Estimates for ideal, clean interfaces

We ran ML-estimated r2SCAN+rVV10 on platinum(111) [Fm-3m]/BiTi₈O₇(010) [Cmmm] and found that its work of separation is 3.6 J/m².

We ran ML-estimated r2SCAN+rVV10 on osmium(10-11) [P6₃/mmc]/NaErS₂(0001) [R-3m] (remark: this method failed a lab check: work of separation) and found that its work of separation is 0.7 J/m².

We ran ML-estimated r2SCAN+rVV10 on YPd₃(111) [Pm-3m]/ruthenium(0001) [P6₃/mmc] and found that its work of separation is 3.7 J/m².

When nickel antimonide (10-11) [P6₃/mmc]/TiRu(111) [Pm-3m] is calculated with ML-estimated r2SCAN+rVV10, the work of separation is 3.8 J/m².

When TbZn(110) [Pm-3m]/molybdenum diphosphide (111) [Cmc2₁] is calculated with ML-estimated r2SCAN+rVV10, the work of separation is 2.9 J/m².

When R-3m LiRhO2(0001) on R-3 Ba2BiSbO6(10-11) is calculated with ML-estimated r2SCAN+rVV10, the work of separation is 1.5 J/m².

We ran ML-estimated r2SCAN+rVV10 on calcium selenide (100) [Fm-3m]/zinc orthostannate (010) [Imma] [spinel (110)] and found that its work of separation is 1.1 J/m².

We ran ML-estimated r2SCAN+rVV10 on P63/mcm Ti5Si3(10-10) on Im-3m Mo(110) and found that its work of separation is 4.8 J/m².

When disilicon dinitride oxide (110) [Cmc2₁]/Sr₃BiN(110) [Pm-3m] is calculated with ML-estimated r2SCAN+rVV10, the work of separation is 1.8 J/m².

When lead(111) [Fm-3m]/Sr₃SnO(100) [Pm-3m] is calculated with ML-estimated r2SCAN+rVV10, the work of separation is 1.2 J/m².

When tetrairon nitride (100) [Pm-3m]/ScAuSn(110) [F-43m] is calculated with ML-estimated r2SCAN+rVV10 (remark: this method failed a lab check: work of separation), the work of separation is 3 J/m².

When P63/mmc C(0001) on Pm-3m Sr3SnO(100) is calculated with ML-estimated r2SCAN+rVV10, the work of separation is 0.9 J/m².

We ran ML-estimated r2SCAN+rVV10 on Pm-3m Sr3BiN(110) on I4/mmm Ba2ZrS4(001) and found that its work of separation is 0.6 J/m².

We ran ML-estimated r2SCAN+rVV10 on vanadium(100) [Im-3m]/yttrium oxide (110) [Ia-3] (remark: this method failed a lab check: work of separation) and found that its work of separation is 1.9 J/m².

We ran ML-estimated r2SCAN+rVV10 on lutetium(0001) [P6₃/mmc]/PtGeSe(010) [Pca2₁] (remark: this method failed a lab check: work of separation) and found that its work of separation is 2.9 J/m².

When dimolybdenum boride (101) [I4/mcm]/lithium(110) [Im-3m] is calculated with ML-estimated r2SCAN+rVV10, the work of separation is 2.3 J/m².